ScRe₂S₄Cl₃ (space group P312) was studied in ML-HSE06, where its predicted band gap E_g equals 2.18 eV. Within ML-HSE06, Cs₆Ti₂O₇ (space group P2₁/c) is found to have a predicted band gap E_g of 4.79 eV. Within ML-HSE06, BaCa₃Sn₆H₄Se₁₂ (space group P1̄) is found to have a predicted band gap E_g of 1.47 eV. Within ML-HSE06, BaSrGa₄O₈ (space group Imm2) is found to have a predicted band gap E_g of 4.91 eV. Within ML-HSE06, K₆Ba₁₀Tl₅Cu₃I₂₈ (space group I4/m) is found to have a predicted band gap E_g of 2.99 eV. Y₅SnSb₅As (space group I4/mmm) was studied in ML-HSE06, where its predicted band gap E_g equals 0.00 eV. Within ML-DD-r²SCANH with spin-orbit coupling, BaPbBr3F7 (space group P4mm) is found to have a predicted band gap E_g of 4.84 eV. Within ML-HSE06+D3, BaErCuS₃ (space group P1) (remark: 4f levels left out) is found to have a predicted band gap E_g of 2.07 eV. Within ML-HSE06, Rb₂Hg₃O₄ (space group Ibam) is found to have a predicted band gap E_g of 2.60 eV. Within ML-HSE06, Rh₅AgS₈ (space group F4̄3m) is found to have a predicted band gap E_g of 0.08 eV. Within ML-HSE06, Nb4PdPtSe8S4 (space group Pmmm) is found to have a predicted band gap E_g of 0.00 eV. Within ML-HSE06, SbTiO3 (space group Pnma) is found to have a predicted band gap E_g of 1.23 eV.